## Y5Mg4Zr (space group P4/mmm)
ML-r²SCAN results
interband ε2 (1.25 eV): 23.2

## YPt2BeMg (space group I-4m2)
ML-r²SCAN results
interband ε2 (1.25 eV): 25.3

## Zr2Ag2Au (space group I4/mmm, #139)
ML-r²SCAN results
interband ε2 (1.25 eV): 26.9

## Mg14ScCu5Ni2 (space group P4/mmm, #123)
ML-r²SCAN results
interband ε2 (1.25 eV): 28.8

## MnCo3 (space group Immm)
ML-r²SCAN results
interband ε2 (1.25 eV): 20.6

## VZr2Ni4Ge4 (space group Immm)
ML-r²SCAN results
interband ε2 (1.25 eV): 27.0

## LaCaSb (space group P4/nmm, #129)
ML-r2SCAN+rVV10 results
interband ε2 (1.25 eV): 10.0

## Hf6Ga2C (space group C2/m, #12)
ML-r²SCAN results
interband ε2 (1.25 eV): 23.3

## PdCu5Y2 (space group I4/mmm)
ML-r²SCAN results
interband ε2 (1.25 eV): 20.5

## TbSc5S4 (space group Immm, #71)
ML-r2SCAN+rVV10 results
interband ε2 (1.25 eV): 18.1

## Y5AlTe4 (space group I4/m, #87)
ML-r²SCAN results
interband ε2 (1.25 eV): 9.7

## MgNbZn2 (space group P4mm, #99)
ML-r²SCAN results
interband ε2 (1.25 eV): 24.0